# Properties predicted by machine learning for known or invented materials (not simulated directly)

| Crystal | Method | Remark | Effective work function [eV] |
|---|---|---|---|
| interface between crystalline CdNb and a-ZrO2, with 2 interfacial O atoms per nm² | ML-r2SCAN | a learned potential made the glass; this method failed a lab check | 3.77 |
| interface between Pb3Ru and a-ZrO2 | ML-r2SCAN | a learned potential made the glass; this method failed a lab check | 4.16 |
| interface between Be3Au and a-Al2O3 | ML-r2SCAN | a learned potential made the glass; this method failed a lab check | 3.85 |
| interface between Ti3Re and a-ZrO2 | ML-r2SCAN | a learned potential made the glass; this method failed a lab check | 3.74 |
| interface between crystalline WZr and a-Al2O3 | ML-r2SCAN | a learned potential made the glass; this method failed a lab check | 3.77 |
| interface between crystalline IrW and a-ZrO2, with 7 interfacial O atoms per nm² | ML-r2SCAN | a learned potential made the glass; this method failed a lab check | 5.13 |
| interface between crystalline Cr3V and a-Al2O3 | ML-r2SCAN | a learned potential made the glass; this method failed a lab check | 4.09 |
| interface between largely disordered CrRh and a-ZrO2, with 4.5 interfacial O atoms per nm² | ML-r2SCAN | a learned potential made the glass; this method failed a lab check | 4.61 |
| crystalline Zr3Nb on amorphous ZrO2 | ML-r2SCAN | a learned potential made the glass; this method failed a lab check | 3.60 |
| interface between PdZr and a-SiO2 | ML-r2SCAN | a learned potential made the glass; this method failed a lab check | 3.86 |
| interface between crystalline Lu3Mg and a-SiO2 | ML-r2SCAN | a learned potential made the glass; this method failed a lab check | 3.28 |
| interface between Sr3Ni and a-ZrO2 | ML-r2SCAN | a learned potential made the glass; this method failed a lab check | 3.54 |
| interface between crystalline Ta3Rh and a-Al2O3 | ML-r2SCAN | a learned potential made the glass; this method failed a lab check | 4.11 |
| interface between crystalline Ir3Ru and a-HfO2, with 7 interfacial O atoms per nm² | ML-r2SCAN | a learned potential made the glass; this method failed a lab check | 6.01 |
| HfLa on amorphous HfO2 | ML-r2SCAN | a learned potential made the glass; this method failed a lab check | 3.30 |
| AlTi on amorphous SiO2 | ML-r2SCAN | a learned potential made the glass; this method failed a lab check | 4.00 |
| crystalline Zr3MoC4 on amorphous HfSiO4 with 4.5 O/nm² between them | ML-r2SCAN | a learned potential made the glass; this method failed a lab check | 3.99 |
| largely disordered LuPt on amorphous SiO2 | ML-r2SCAN | a learned potential made the glass; this method failed a lab check | 3.40 |
| interface between crystalline NbZrN2 and a-ZrO2 | ML-r2SCAN | a learned potential made the glass; this method failed a lab check | 3.52 |
| interface between Au3Ti and a-SiO2 | ML-r2SCAN | a learned potential made the glass; this method failed a lab check | 4.33 |
| interface between largely disordered AlPt and a-HfSiO4 | ML-r2SCAN | a learned potential made the glass; this method failed a lab check | 4.32 |
| HfSc on amorphous HfO2 with 2 O/nm² between them | ML-r2SCAN | a learned potential made the glass; this method failed a lab check | 3.41 |
| interface between Al3Si and a-SiO2 | ML-r2SCAN | a learned potential made the glass; this method failed a lab check | 3.90 |
| interface between Sr3Nb and a-Al2O3, with 2 interfacial O atoms per nm² | ML-r2SCAN | a learned potential made the glass; this method failed a lab check | 3.18 |